Machine-learning estimates, not calculations

Calculations on P4/mmm NbRu(101) on Ia-3 Gd2O3(110) with ML-r2SCAN+rVV10 (remark: this method failed a lab check: work of separation) yield a work of separation of 2.25 J m⁻².

Calculations on niobium diselenide (0001) (P6$_{3}$/mmc) on a rubidium hexachloroplatinate (100) (Fm-3m) substrate with ML-r2SCAN+rVV10 (remark: this method failed a lab check: work of separation) yield a work of separation of 0.19 J m⁻².

With ML-r2SCAN+rVV10, we obtain for LaZn$_{5}$(10-10) (P6/mmm) on a gallium selenide (0001) (P6$_{3}$/mmc) substrate (remark: this method failed a lab check: work of separation) a work of separation of 0.67 J m⁻².

With ML-r2SCAN+rVV10, we obtain for gallium arsenide (100) (F-43m) on a titanium cobalt antimonide (110) (F-43m) substrate a work of separation of 1.83 J m⁻².

Calculations on P-6m2 WN(10-10) on Im-3m Cs(100) with ML-r2SCAN+rVV10 yield a work of separation of 1.13 J m⁻².

Calculations on P-4m2 CdZnTe2(100) [zincblende (110)] on F-43m InAs(110) with ML-r2SCAN+rVV10 yield a work of separation of 1.07 J m⁻².

Calculations on aluminum(100) (Fm-3m) on an aluminum phosphide (110) (F-43m) substrate with ML-r2SCAN+rVV10 (remark: this method failed a lab check: work of separation) yield a work of separation of 1.16 J m⁻².

With ML-r2SCAN+rVV10, we obtain for copper(100) (Fm-3m) on a cobalt distannide (110) (I4/mcm) substrate a work of separation of 2.23 J m⁻².

Calculations on dicalcium silicide (001) (Pnma) on a calcium sulfide (100) (Fm-3m) substrate with ML-r2SCAN+rVV10 yield a work of separation of 0.73 J m⁻².

With ML-r2SCAN+rVV10, we obtain for Hf$_{5}$Te$_{4}$(100) (I4/m) on a ruthenium aluminide (111) (Pm-3m) substrate a work of separation of 3.47 J m⁻².

With ML-r2SCAN+rVV10, we obtain for Pm-3m LaPb3(100) on P-3m1 Zr5Te6(11-20) a work of separation of 1.55 J m⁻².

With ML-r2SCAN+rVV10, we obtain for zirconium diboride (0001) (P6/mmm) on a cadmium telluride (111)B (F-43m) substrate (remark: this method failed a lab check: work of separation) a work of separation of 2.54 J m⁻².

With ML-r2SCAN+rVV10, we obtain for Ba$_{3}$P$_{4}$(010) (Fdd2) on a molybdenum ditelluride (0001) (P6$_{3}$/mmc) substrate a work of separation of 0.44 J m⁻².

Calculations on zirconium dodecaboride (110) (Fm-3m) on a cobalt disilicide (110) (Fm-3m) substrate with ML-r2SCAN+rVV10 yield a work of separation of 3.97 J m⁻².

Calculations on LaCu$_{2}$(10-10) (P6/mmm) on a pentatitanium trisilicide (0001) (P6$_{3}$/mcm) substrate with ML-r2SCAN+rVV10 yield a work of separation of 3.32 J m⁻².

Calculations on Ti$_{2}$AlC(0001) (P6$_{3}$/mmc) on a silicon(111) (Fd-3m) substrate with ML-r2SCAN+rVV10 (remark: this method failed a lab check: work of separation) yield a work of separation of 4.04 J m⁻².